Values estimated by a neural network (not simulated directly).

Crystal, Space group, Method, Volume [Å³/atom]
orthorhombic Nd2Mg3Al2Ag2Rh2, "Cmmm, #65", ML-DFT-r2SCAN, 20.5
rhombohedral Bi8Rh8O27, "R3m, #160", ML-DFT-r2SCAN, 12.6
TlPbZrTaO6, Pmn21, ML-DFT-r2SCAN, 14.2
monoclinic LaGe2Al, "C2/m, #12", ML-DFT-r2SCAN, 22.9